Values estimated by a neural network (not simulated directly).

ML-r2SCAN+rVV10 with HSE06 band edges gives AlAs(110) (F-43m)/Gd<sub>3</sub>NbO<sub>7</sub>(111) (Cmcm) (remark: 4f levels left out) a valence band discontinuity ΔE<sub>v</sub> (positive if higher in AlAs) of 2.69 eV.